Zn12SeS3O8 (P213), O on Zn's site, in the growth that favours it most
functional: ML-r2SCAN+rVV10 with HSE06 band edges
remark: further charges may be stable
defect formation energy E^f for a mid-gap Fermi level: 3.99 eV

hcp Os(0001) contact on trigonal TiS2(0001)
functional: ML-r2SCAN+rVV10 with HSE06 band edges
remark: this method failed a lab check
n-type Schottky barrier: 0.16 eV